Estimates from a network trained on simulations for real and hypothetical materials

Calculations on the (0001) surface of K2Mg2Ge2O7 (P-31m) with ML-r2SCAN+U yield an ionization potential of 4.60 eV. With ML-r2SCAN+rVV10, we obtain for the (010) facet of LiGe3N4 (Imm2) an ionization potential of 5.63 eV.